Values estimated by a neural network for known or invented materials (not calculations).

3C-SiC(100)–Gd3Si5 interface by ML-DFT (r2SCAN) => interfacial energy σ 1.88 J/m²
C2H4N4O2S2 in P21/c by ML-DFT (r2SCAN) => static dielectric constant 4.63
cubic PdO2 in Pa-3 by ML-r2SCAN+rVV10 => bulk elastic modulus 253 GPa
monoclinic ZnP2O6 in C2/c, N at the O position by ML-r2SCAN with HSE06 band edges (remark: further charges may be stable) => (1+/0) level relative to the valence band maximum 0.44 eV
SiSeS in C2/m, Ba on Se's site by ML-hybrid DFT (HSE06) (remark: further charges may be stable) => (0/1−) level relative to the valence band maximum 2.76 eV
tetragonal ZrN in I41/amd by ML-DFT (r2SCAN) => ΔHf -1.90 eV/atom
hexagonal Ru in P63/mmc, dilute Si dopant by ML-DFT (r2SCAN) => dissolution energy from the elemental solute -0.48 eV
triclinic Be2Hg2Bi6Te9Se4 in P1 by ML-r2SCAN+rVV10 => bulk elastic modulus 30.3 GPa
non-crystalline Se52As39S9 by ML-r2SCAN+D3 (remark: a learned potential made the glass) => predicted bandgap energy with band tails omitted 1.72 eV
triclinic Be3Al2ZnSiAs6 in P-1 by ML-r2SCAN+rVV10 => ΔHf -0.35 eV/atom
Ga8SbAs7 in F-43m, Si on Ga's site, in the growth that favours it most by ML-r2SCAN with HSE06 band edges (remark: further charges may be stable) => formation energy for EF in the middle of the band gap 0.38 eV
orthorhombic HfZnNiAl in Pmmm by ML-DFT (r2SCAN) => predicted band-gap energy 0.00 eV
trigonal Cs9Rb15Hg6Bi10 in P3m1 by ML-r2SCAN+rVV10 => me* 0.249 m0
bilayer CrGeSe3 by ML-r2SCAN+rVV10 (remark: this method failed a lab check) => interlayer separation energy 0.286 J/m²
non-crystalline Si0.64Hf0.2Ca0.16O0.6N0.83 by ML-r2SCAN+rVV10 (remark: a learned potential made the glass) => formation energy per atom -2.05 eV/atom
a-P0.8Tb0.2O2.3/GaN heterojunction by ML-r2SCAN with hybrid band edges (remark: a learned potential made the glass; this method failed a lab check; 4f levels left out) => electron barrier height 4.58 eV
Au2CdP8 in P21/c, Au vacancy by ML-r2SCAN with HSE06 band edges (remark: further charges may be stable) => (1+/0) level relative to the valence band maximum 0.01 eV
hexagonal LiAu3 in P63/mmc by ML-DFT (r2SCAN) => shear elastic modulus 23.1 GPa
cubic Ni7VO8 in Fm-3m by ML-r2SCAN+U+rVV10 => predicted band-gap energy 0.95 eV
Nb6C in P21/m by ML-DFT (r2SCAN) => predicted band-gap energy 0.00 eV
trigonal YMg4Co in P321 by ML-DFT (r2SCAN) => plasma frequency ωp 2.84 eV
orthorhombic Th3Ga2S2 in Immm, S vacancy migration, path: the easiest by ML-r2SCAN+rVV10 on a learned potential's paths => migration barrier Em 2.39 eV
monoclinic BeP2 in P21/c by ML-DFT (r2SCAN) => me* 0.54 m0
C2/c Lu2SiO5(11-1) on P63/mmc YSF(0001) by ML-r2SCAN+rVV10 with HSE06 band edges => valence-band offset (film minus the substrate) -1.23 eV
Pm-3m BaMoO3(110) on F-43m AgI(110) by ML-r2SCAN+rVV10 with HSE06 band edges (remark: this method failed a lab check) => ΦBn 0.31 eV
CaGa5 in P6/mmm, (10-12) surface by ML-DFT (LDA) => surface energy γ 0.62 J/m²
Co2SnTeF13 in R-3 by ML-r2SCAN+U => valence-band hole effective mass 23.4 m0
orthorhombic Cs2CuNbTe4 in Fddd by ML-DD-RSH-CAM with spin-orbit coupling => predicted band-gap energy 2.08 eV
tetragonal PrCu4Ga8 (100) surface in I4/mmm by an ML model of the study of adsorption in HSE06 (starting from r2SCAN's structures) => S adsorption energy (HSE06) -1.42 eV
(Pm,Ti)Ox-inserted amorphous SiO2/HfO2 (inserted cations: 75% Pm, 25% Ti) by ML-DFT (r2SCAN) (remark: a learned potential made the glass; this method failed a lab check; the HfO2 is largely crystalline) => ΔVT -0.407 V
a-Mg0.8Hf0.2O1.2/4H-SiC heterojunction by ML-r2SCAN with hybrid band edges (remark: a learned potential made the glass; this method failed a lab check) => electron barrier height 0.18 eV
RhTe2/ML GeS by ML-r2SCAN+rVV10 with HSE06 band edges (remark: this method failed a lab check) => ΦBn 1.71 eV